A fitted model's guesses for known or invented materials (not first-principles results).

crystal & symmetry & case & method & surface energy per unit area [J/m^2] \\
\hline
barium ruthenium tantalum oxide Ba$_{8}$RuTa$_{15}$O$_{48}$ & P312, No. 149 & (2$\bar{1}$$\bar{1}$2) face & ML-DFT-r2SCAN & 0.90 \\
(0 0 1) C$_{14}$H$_{19}$NO$_{4}$S surface & P2$_{1}$, No. 4 & - & ML-r²SCAN+rVV10 & 0.11 \\
technetium aluminum boride TcAlB & Fdd2, No. 43 & (3 1 1) face & ML-DFT-r2SCAN & 2.32 \\
yttrium molybdenum sulfide YMoS$_{4}$ & P$\bar{1}$, No. 2 & (0 1 0) face & ML-DFT-r2SCAN & 0.19 \\
(0 1 0) Ra$_{4}$SeS$_{3}$ surface & Pca2$_{1}$, No. 29 & - & ML-DFT-r2SCAN & 0.38 \\
Y-Ru-Zn compound Y$_{2}$RuZn$_{16}$ & R3m, No. 160 & (11$\bar{2}$0) face & ML-DFT-r2SCAN & 1.28 \\
(1 1 0) Ga$_{3}$Al$_{12}$P$_{5}$N$_{10}$ surface & P4mm, No. 99 & - & ML-DFT-r2SCAN & 1.65 \\
(0 1 0) Zn$_{2}$SiSe$_{4}$ surface & P2$_{1}$/m, No. 11 & - & ML-DFT-r2SCAN & 0.20 \\
lead titanium oxide Pb$_{3}$TiO$_{5}$ & P1, No. 1 & (1 $\bar{1}$ 0) face & ML-DFT-r2SCAN & 0.38 \\
PtGaF6 & P-1 & (010) surface & ML-DFT-r2SCAN & 0.42 \\
SrAu8Sc7O24 & P-1 & (201) surface & ML-DFT-r2SCAN & 1.01 \\
magnesium chromium nitride Mg$_{3}$Cr$_{3}$N & Fd$\bar{3}$m, No. 227 & (1 1 0) face & ML-DFT-r2SCAN & 1.36 \\
Sc-Ir-Ag compound Sc$_{6}$Ir$_{5}$Ag & Immm, No. 71 & (0 1 0) face & ML-DFT-r2SCAN & 1.68 \\
magnesium aluminum calcium oxide Mg$_{2}$AlCaO$_{5}$ & C2/m, No. 12 & (0 0 1) face & ML-r²SCAN+U & 1.00 \\
magnesium iron technetium hydride Mg$_{3}$Fe$_{3}$Tc$_{2}$H$_{14}$ & Cc, No. 9 & (1 3 0) face & ML-r²SCAN+rVV10 & 1.12 \\
NaInS2 & P3m1 & (11-20) surface & ML-DFT-r2SCAN & 0.40 \\